## Nb7B4Al4 (space group Immm)
ML-r²SCAN results
shear modulus G: 131 GPa

## ZrAsH (space group P4/nmm)
ML-r²SCAN results
shear modulus G: 85 GPa

## Hf3TiAl3As3 (space group C2/m)
ML-r²SCAN results
shear modulus G: 71 GPa

## ZrGe7O16 (space group C2)
ML-r²SCAN results
shear modulus G: 20.4 GPa

## VMo7PdAu3 (space group Cm)
ML-r²SCAN results
shear modulus G: 75 GPa

## Be3AsSe2 (space group Imm2)
ML-r2SCAN+rVV10 results
shear modulus G: 44.1 GPa

## Gd2NiMnO6 (space group P21/c)
ML-r2SCAN+U results
shear modulus G: 89 GPa

## BaZnSe2 (space group I-42d)
ML-r²SCAN results
shear modulus G: 16.5 GPa

## LuZrSc6Mn4Ni6C6 (space group P4mm)
ML-r²SCAN results
shear modulus G: 80 GPa

## Sc4TeSb2O (space group P2/m)
ML-r²SCAN results
shear modulus G: 42.5 GPa

## CdZn2In4Se9 (space group P1)
ML-r2SCAN+rVV10 results
shear modulus G: 19.0 GPa

## Fr2InPb7Br19 (space group I-4)
ML-r2SCAN+rVV10 results
shear modulus G: 8.2 GPa